Crystal & Space group & Method & Double refraction at long wavelengths \\
\hline
Ga(SO$_4$)F & Pmn2$_1$ & ML-r2SCAN shifted to the HSE06 gap & 0.0235 \\
TaYSb$_2$O$_7$ & C222$_1$ & ML-r2SCAN+U shifted to the HSE06 gap & 0.069 \\
Ag2LiBiCl6 & R3 & ML-r2SCAN+rVV10 shifted to the HSE06 gap & 0.028 \\
Sn(SCN)2 & P-1 & ML-r2SCAN+rVV10 shifted to the HSE06 gap & 0.68 \\
PtMnBa$_2$O$_6$ & P$\bar{3}$m1 & ML-r2SCAN+U shifted to the HSE06 gap & 0.243 \\
C$_{13}$Rb$_{20}$I$_2$O$_5$ & P1 & ML-r2SCAN+rVV10 shifted to the HSE06 gap & 0.063 \\
Mo$_4$CuFe$_3$O$_{11}$ & Cmcm & ML-r2SCAN+U shifted to the HSE06 gap & 0.146 \\
RhBrCl$_2$ & C2/m & ML-r2SCAN+rVV10 shifted to the HSE06 gap & 0.232 \\